formula; space group; system; method; remark; result
VCuAsO6; #119; Mg_Cu, under the most favorable growth conditions for the defect; ML-r²SCAN with HSE06 band edges; further charges may be stable; defect formation energy at mid-gap 0.74 eV
Cu2CdSiTe4; #121; Hg_Cd, under the most favorable growth conditions for the defect; ML-r²SCAN+rVV10 with HSE06 band edges; further charges may be stable; defect formation energy at mid-gap 0.04 eV
3C-AlN; -; Cr_Al, under the most favorable growth conditions for the defect; ML-r²SCAN with HSE06 band edges; further charges may be stable; defect formation energy at mid-gap 1.34 eV
SrMoO4; I41/a; Nb on Mo's site, in the growth that favours it most; ML-r²SCAN with HSE06 band edges; further charges may be stable; defect formation energy at mid-gap 1.41 eV
TiS3; #11; H_i, under the most favorable growth conditions for the defect; ML-r²SCAN+rVV10 with HSE06 band edges; further charges may be stable; defect formation energy at mid-gap 1.44 eV
ordered Hg0.25Cd0.75Te; #215; H_i, under the most favorable growth conditions for the defect; ML-r²SCAN+rVV10 with HSE06 band edges; further charges may be stable; defect formation energy at mid-gap 1.60 eV
LaVO4; I41/amd; Zr on La's site; an ML model of the study of a defect (r²SCAN, against HSE06's band edges, with one trapped carrier's self-interaction removed); further charges may be stable; defect formation energy at mid-gap under the most favorable growth conditions -0.11 eV
Ag2CdSiTe4; #121; Li_Cd, under the most favorable growth conditions for the defect; ML-r²SCAN+rVV10 with HSE06 band edges; further charges may be stable; defect formation energy at mid-gap 0.00 eV
K5Rb2Sb2P5; Fm-3m; Rb on K's site, in the growth that favours it most; ML-r²SCAN+rVV10 with HSE06 band edges; further charges may be stable; defect formation energy at mid-gap -0.01 eV
CdInSbTe; #160; Sb_Te, under the most favorable growth conditions for the defect; ML-r²SCAN+rVV10 with HSE06 band edges; further charges may be stable; defect formation energy at mid-gap 0.20 eV
MnV(PO4)2; #11; Mn_i, under the most favorable growth conditions for the defect; ML-r²SCAN with HSE06 band edges; further charges may be stable; defect formation energy at mid-gap 0.83 eV
Ca5P8; #12; Ge_P, under the most favorable growth conditions for the defect; ML-r²SCAN with HSE06 band edges; further charges may be stable; defect formation energy at mid-gap 0.18 eV
Zn3BeTe4; I-42m; Cu on Zn's site, in the growth that favours it most; ML-r²SCAN+rVV10 with HSE06 band edges; further charges may be stable; defect formation energy at mid-gap -0.44 eV
BeSnAsP; Cc; Cu on Be's site; an ML model of the study of a defect (r²SCAN, against HSE06's band edges); further charges may be stable; defect formation energy at mid-gap under the most favorable growth conditions 0.47 eV
LuY3O6; #5; Ni_i, under the most favorable growth conditions for the defect; ML-r²SCAN with HSE06 band edges; further charges may be stable; defect formation energy at mid-gap 2.35 eV
Ba2HfSe2S2; #139; H_i, under the most favorable growth conditions for the defect; ML-r²SCAN+rVV10 with HSE06 band edges; further charges may be stable; defect formation energy at mid-gap 0.99 eV